Learned estimates of DFT results (not calculations).

crystal; method; remark; result
Ba0.5Pb0.5TiO3/PbTiO3 heterojunction on a (001) SrTiO3 substrate; an ML model of a dielectric-dependent hybrid + spin-orbit coupling; this method failed a lab check; CBO (PbTiO3 − Ba0.5Pb0.5TiO3) 0.05 eV
NaTa0.5Sb0.5O3/LaAl0.75Lu0.25O3 heterojunction on a (001) LaGaO3 substrate; an ML model of a dielectric-dependent hybrid + spin-orbit coupling; this method failed a lab check; CBO (LaAl0.75Lu0.25O3 − NaTa0.5Sb0.5O3) 1.38 eV
β-Al1.5Ga0.5O3/β-Al1.25In0.5Ga0.25O3 heterojunction on a (010) β-Al0.5Ga1.5O3 substrate; an ML model of a dielectric-dependent hybrid + spin-orbit coupling; this method failed a lab check; CBO (β-Al1.25In0.5Ga0.25O3 − β-Al1.5Ga0.5O3) -1.18 eV
β-In0.5Ga1.5O3/β-Al0.25Ga1.75O3 heterojunction on a (−201) β-Al0.25In0.5Ga1.25O3 substrate; an ML model of a dielectric-dependent hybrid + spin-orbit coupling; this method failed a lab check; CBO (β-Al0.25Ga1.75O3 − β-In0.5Ga1.5O3) 0.15 eV
LaScO3/K0.5Na0.5NbO3 heterojunction on a (001) SrTiO3 substrate; an ML model of a dielectric-dependent hybrid + spin-orbit coupling; this method failed a lab check; CBO (K0.5Na0.5NbO3 − LaScO3) -3.25 eV
β-Ga2O3/β-Al0.25Ga1.75O3 heterojunction on a (010) β-In0.5Ga1.5O3 substrate; an ML model of a dielectric-dependent hybrid + spin-orbit coupling; this method failed a lab check; CBO (β-Al0.25Ga1.75O3 − β-Ga2O3) 0.22 eV
KNb0.75Sb0.25O3/LaAl0.75Lu0.25O3 on GdScO3(001); an ML model of a dielectric-dependent hybrid + spin-orbit coupling; this method failed a lab check; CBO (LaAl0.75Lu0.25O3 − KNb0.75Sb0.25O3) 3.27 eV
β-Al1.25In0.5Ga0.25O3/β-In0.25Ga1.75O3 heterojunction on a (001) β-Al0.75In0.25GaO3 substrate; an ML model of a dielectric-dependent hybrid + spin-orbit coupling; this method failed a lab check; CBO (β-In0.25Ga1.75O3 − β-Al1.25In0.5Ga0.25O3) -0.58 eV
β-Al0.25In0.5Ga1.25O3/β-Al1.25Ga0.75O3 on β-Al0.75Ga1.25O3(001); an ML model of a dielectric-dependent hybrid + spin-orbit coupling; this method failed a lab check; CBO (β-Al1.25Ga0.75O3 − β-Al0.25In0.5Ga1.25O3) 1.44 eV
SrSn0.75Ti0.25O3/Ba0.5Ca0.5Hf0.25Ti0.75O3 heterojunction on a (001) SrSn0.75Ti0.25O3 substrate; an ML model of a dielectric-dependent hybrid + spin-orbit coupling; this method failed a lab check; CBO (Ba0.5Ca0.5Hf0.25Ti0.75O3 − SrSn0.75Ti0.25O3) -1.18 eV
NaNbO3/YScO3 on GdScO3(001); an ML model of a dielectric-dependent hybrid + spin-orbit coupling; this method failed a lab check; CBO (YScO3 − NaNbO3) 3.41 eV
β-Al1.5In0.25Ga0.25O3/β-Al0.5In0.5GaO3 heterojunction on a (001) β-Ga2O3 substrate; an ML model of a dielectric-dependent hybrid + spin-orbit coupling; this method failed a lab check; CBO (β-Al0.5In0.5GaO3 − β-Al1.5In0.25Ga0.25O3) -0.89 eV
PbTiO3/La0.5Y0.5ScO3 heterojunction on a (001) BaSn0.5Ti0.5O3 substrate; an ML model of a dielectric-dependent hybrid + spin-orbit coupling; this method failed a lab check; CBO (La0.5Y0.5ScO3 − PbTiO3) 2.81 eV
KNbO3/LaAl0.25Y0.75O3 heterojunction on a (001) YInO3 substrate; an ML model of a dielectric-dependent hybrid + spin-orbit coupling; this method failed a lab check; CBO (LaAl0.25Y0.75O3 − KNbO3) 3.68 eV
β-Al0.75Ga1.25O3/β-Al1.25Ga0.75O3 heterojunction on a (−201) β-Al0.75In0.5Ga0.75O3 substrate; an ML model of a dielectric-dependent hybrid + spin-orbit coupling; this method failed a lab check; CBO (β-Al1.25Ga0.75O3 − β-Al0.75Ga1.25O3) 0.43 eV
Ca0.5Pb0.5HfO3/PbSnO3 heterojunction on a (001) Ca0.5Pb0.5HfO3 substrate; an ML model of a dielectric-dependent hybrid + spin-orbit coupling; this method failed a lab check; CBO (PbSnO3 − Ca0.5Pb0.5HfO3) -1.83 eV